1. a-SiO₂/a-HfO₂ heterostructure with a ternary oxide interlayer of 75 cation% Y and 25 cation% Pm: ML-r²SCAN (remark: a learned potential made the glass; this method failed a lab check; the HfO2 is largely crystalline) Vt shift -0.435 V
2. a-SiO₂/a-HfO₂ heterostructure with a ternary oxide interlayer of 75 cation% Zr and 25 cation% Ga: ML-r²SCAN (remark: a learned potential made the glass; this method failed a lab check; the HfO2 is largely crystalline) Vt shift -0.048 V